Properties predicted by machine learning for possibly hypothetical materials.

ML-r2SCAN, quasi-harmonic to first order run on Bi2Te8Mo2Pb in P-1 finished: average linear CTE at 300 K (r2SCAN) = 16 10⁻⁶/K
ML-r2SCAN, quasi-harmonic to first order run on Mn3As4P2Ir14W7 in I4/mmm finished: average linear CTE at 300 K (r2SCAN) = 7 10⁻⁶/K
ML-r2SCAN, quasi-harmonic to first order run on MgPt intermetallic in Pm-3m finished: average linear CTE at 300 K (r2SCAN) = 13 10⁻⁶/K
ML-r2SCAN, quasi-harmonic to first order run on Al2SeO6 in P321 finished: average linear CTE at 300 K (r2SCAN) = 6 10⁻⁶/K
ML-r2SCAN, quasi-harmonic to first order run on Fe3Ni5 in Cmmm finished: average linear CTE at 300 K (r2SCAN) = 11 10⁻⁶/K
ML-r2SCAN run on Ba4I7BrO24 in P21 finished: average linear thermal expansivity at T = 300 K = 16 10⁻⁶/K
ML-r2SCAN, quasi-harmonic to first order run on Y3TaS7 (yttrium tantalum sulfide) in C2221 finished: average linear CTE at 300 K (r2SCAN) = 8 10⁻⁶/K
ML-r2SCAN, quasi-harmonic to first order run on LaZr8Sc3N12 (lanthanum zirconium scandium nitride) in Imm2 finished: average linear CTE at 300 K (r2SCAN) = 7 10⁻⁶/K
ML-r2SCAN run on AgPS2 in C2/c finished: average linear thermal expansivity at T = 300 K = 19 10⁻⁶/K
ML-r2SCAN, quasi-harmonic to first order run on LaLiO2 in P21/c finished: average linear CTE at 300 K (r2SCAN) = 14 10⁻⁶/K
ML-r2SCAN, quasi-harmonic to first order run on Be2GeSiP4 in I-4 finished: average linear CTE at 300 K (r2SCAN) = 5 10⁻⁶/K
ML-r2SCAN run on La4NbCr7Ge8 (lanthanum niobium chromium germanide) in Im-3m finished: average linear thermal expansivity at T = 300 K = 13 10⁻⁶/K
ML-r2SCAN, quasi-harmonic to first order run on Y2Zr3Nb5C5 in R-3m finished: average linear CTE at 300 K (r2SCAN) = 5 10⁻⁶/K
ML-r2SCAN, quasi-harmonic to first order run on manganese monogermanide in P213 finished: average linear CTE at 300 K (r2SCAN) = 27 10⁻⁶/K
ML-r2SCAN, quasi-harmonic to first order run on YZrTa12B11Pt8 in Cmm2 finished: average linear CTE at 300 K (r2SCAN) = 6 10⁻⁶/K
ML-r2SCAN, quasi-harmonic to first order run on bismuth tantalate in P2/c finished: average linear CTE at 300 K (r2SCAN) = 6 10⁻⁶/K